Q: What does ML-r2SCAN give for Ge2 Sr3 (C2/c, monoclinic)?
A: The energy of formation is -0.6 eV per atom.

Q: What does ML-r2SCAN give for a single In ↔ P site swap in InP (indium phosphide) (F-43m, cubic) (charge: 0)?
A: The energy to exchange two nearby atoms is 3.7 eV.

Task: estimate the ML model of a learned potential result for amorphous (SiO2)0.693(Ta2O5)0.196(Al2O3)0.111.
Answer: density 3.7 g/cm³

Task: estimate the ML model of the study of adsorption in HSE06+D4 (starting from r2SCAN's structures) result for the Mo3 V2 W3 (001) surface (Immm, orthorhombic).
Answer: adsorption energy of O by HSE06+D4 -2.3 eV

Q: What does ML-RPBE give for the (110) surface of Li2AgAl (F-43m)?
A: The adsorption energy of H by RPBE is -0.3 eV.

Task: estimate the ML-r2SCAN result for AcSn3 (R-3m).
Answer: plasma frequency 4.6 eV

Task: estimate the ML-HSE06 result for Al4 C4 Mg3 O4 Sr3 (R-3m, rhombohedral).
Answer: estimated band gap 1.8 eV

Task: estimate the ML-r2SCAN result for the interface between crystalline RuTi and a-Al2O3 (remark: a learned potential made the glass; this method failed a lab check).
Answer: effective work function 4.1 eV